formula & space group & system & theory & remark & result \\
\hline
IrSn on a silicon (001) substrate, with interfacial N & - & - & ML-r²SCAN with HSE06 band edges & this method failed a lab check & n-type Schottky barrier 0.7 eV \\
GaAs₀.₃₁₂₅Sb₀.₆₈₇₅/AlAs₀.₁₈₇₅Sb₀.₈₁₂₅ heterojunction on a (110) GaSb substrate & - & - & ML-HSE06 + spin-orbit coupling & this method failed a lab check & hole barrier from GaAs₀.₃₁₂₅Sb₀.₆₈₇₅ into AlAs₀.₁₈₇₅Sb₀.₈₁₂₅ 0.4 eV \\
tantalum (110)/strontium oxide (001) interface & - & - & ML-r²SCAN+rVV10 with HSE06 band edges & - & n-type Schottky barrier 0.6 eV \\
Bi₃LuO₆ & Cm & migration of the O vacancy, ion charge: -2, path: the easiest & ML-HSE06 on a learned potential's paths & - & migration barrier 0.5 eV \\